Surrogate-model predictions

Nb (100) (Im-3m)/YPO4 (110) (I41/amd) interface
functional: estimated r²SCAN+rVV10
remark: this method failed a lab check: work of separation
W_sep: 1.3 J/m^2

La (0001) (P63/mmc)/Ni3Sn4 (100) (C2/m) interface
functional: estimated r²SCAN+rVV10
W_sep: 2.97 J/m^2

PtCoO2 (0001) (R-3m)/Sr2ZnN2 (001) (I4/mmm) interface
functional: estimated r²SCAN+rVV10
remark: this method failed a lab check: work of separation
W_sep: 2.55 J/m^2

Mg (0001) (P63/mmc)/AlAs (111)A (F-43m) interface
functional: estimated r²SCAN+rVV10
remark: this method failed a lab check: work of separation
W_sep: 1.02 J/m^2

K2Te (110) (Fm-3m)/Cu2CdSnS4 (001) (I-42m) interface
functional: estimated r²SCAN+rVV10
W_sep: 0.61 J/m^2

Sc4C3 (100) (I-43d)/SrO2 (001) (I4/mmm) interface
functional: estimated r²SCAN+rVV10
W_sep: 2.68 J/m^2

KH (110) (Fm-3m)/CaCN2 (11-20) (R-3m) interface
functional: estimated r²SCAN+rVV10
W_sep: 0.87 J/m^2

TiAl3 (001) (I4/mmm)/Rb2O (100) (Fm-3m) interface
functional: estimated r²SCAN+rVV10
remark: this method failed a lab check: work of separation
W_sep: 0.47 J/m^2

Nb3Se4 (10-10) (P63/m)/HoN (100) (Fm-3m) interface
functional: estimated r²SCAN+rVV10
remark: this method failed a lab check: work of separation
W_sep: 1.53 J/m^2

Dy (0001) (P63/mmc)/HfN (100) (Fm-3m) interface
functional: estimated r²SCAN+rVV10
W_sep: 2.47 J/m^2

P6/mmm LaGa2(0001) on P6/mmm NdGa2(10-11)
functional: estimated r²SCAN+rVV10
W_sep: 2.27 J/m^2

Pt (111) (Fm-3m)/YRh2 (110) (Fd-3m) interface
functional: estimated r²SCAN+rVV10
W_sep: 4.2 J/m^2

CoAl(110) on Ga2O3(100) (β-gallia structure)
functional: estimated r²SCAN+rVV10
remark: this method failed a lab check: a work of adhesion's change between two substrates
W_sep: 0.87 J/m^2

Pm-3m TiRu(100) on Fm-3m ScAs(100)
functional: estimated r²SCAN+rVV10
W_sep: 2.83 J/m^2

Bi4O7 (010) (P-1)/K2Se3 (110) (Cmc21) interface
functional: estimated r²SCAN+rVV10
W_sep: 0.75 J/m^2

PtSb (10-10) (P63/mmc)/Tm (0001) (P63/mmc) interface
functional: estimated r²SCAN+rVV10
W_sep: 3.04 J/m^2

YCrO3 (001) (Pnma)/RbCaF3 (110) (Pm-3m) interface
functional: estimated r²SCAN+rVV10
W_sep: 1.29 J/m^2

NiB (010) (Cmcm)/Mn2Au (001) (I4/mmm) interface
functional: estimated r²SCAN+rVV10
W_sep: 3.13 J/m^2

FeB (210) (Pnma)/Ge (100) (Fd-3m) interface
functional: estimated r²SCAN+rVV10
remark: this method failed a lab check: work of separation
W_sep: 2.25 J/m^2

PdGa (110) (P213)/PtSn (10-10) (P63/mmc) interface
functional: estimated r²SCAN+rVV10
W_sep: 2.38 J/m^2

NdTe (100) (Fm-3m)/Nb3Al2C (100) (P4132) interface
functional: estimated r²SCAN+rVV10
W_sep: 1.82 J/m^2

NdPt2 (100) (Fd-3m)/Ir (110) (Fm-3m) interface
functional: estimated r²SCAN+rVV10
W_sep: 4.46 J/m^2

Pm-3n Nb3Ge(111) on Fm-3m CoSi2(111)
functional: estimated r²SCAN+rVV10
W_sep: 4.1 J/m^2

Pt2Si (100) (I4/mmm)/NaRhO2 (10-14) (R-3m) interface
functional: estimated r²SCAN+rVV10
remark: this method failed a lab check: work of separation
W_sep: 1.57 J/m^2